Estimates from a network trained on simulations for materials that may not exist:

compound	symmetry	method	WF [eV]
tetragonal Ni5Zn4(100) slab	I4/mmm	ML-DFT-r2SCAN	4.32